Machine-learning estimates, not calculations

With estimated HSE06, we obtain for an extra Cl atom between lattice sites paired with S at a site normally held by As at nearest-neighbour distance in zinc-blende GaAs (remark: shallow levels aren't counted) a location of ε(+2/0) above the valence band edge of 0.34 eV.

With estimated HSE06, we obtain for the Be_Si-Zn_Si complex in α-quartz SiO2 (remark: shallow levels aren't counted) a +1/0 level, VBM-referenced of 0.45 eV.